Surrogate-model predictions

compound	theory	W_sep [J/m²]
film of cubic ZrRh₃(110) on B2 HoMg(100)	surrogate r2SCAN+rVV10	4.32